Estimates, from a fitted model

# ML-estimated energy gap [eV]
Sr2MnK1.86S0.1Se1.9O2, 2.25
SnSrBaSe4, 2.17
Mn3Er3N5, 1.20
Cu1.85Mn1.1Sn0.8Si0.2S4.1, 1.71
DyPSe0.03S3.97, 2.96
AlB0.05As0.95, 2.06
Gd0.1Y2.9Bi5O12, 3.11
KSb0.57P0.43PbS4, 2.09
Nd2Zr0.05Hf1.95O7 [Fd-3m, #227], 4.97
Zn5.76GaSn0.24O8, 3.09
Ba4P1.95As0.65, 0.94
CuGa0.07In0.93Te2, 1.01
In2Nd(PO4)3, 4.55
Sr0.9Ba0.1SnO3, 4.19
Ba2Co5P4WO20, 3.01
SiAg2S3, 2.77
K0.1Cs1.9HgCl4, 3.99
Li6.7AsS4.2O1.05Cl0.3, 3.19
EuV0.4P0.6O4, 3.13
Sn0.2Ge0.8Se, 1.01
CoEu2S2Te2O14, 2.33
Sr3Sb2Te6, 0.72
SrGd2Zn0.8Hg0.2S5 [I4/mcm, #140], 2.53
ZnHg3Te4, 0.19
In2SiAg3SbS8, 2.20
Mg2KS3 [Cmcm, #63], 3.92
LiGaS0.3Te1.7, 2.18
ZnBa2S2Cl2, 3.72
CdSi0.3Sn0.7P2, 1.59
Sr2Ni0.25Mn0.75Si2O7, 4.46
RbGe2As3, 0.84
Sr1.3Ti0.7O2.28N0.66, 2.10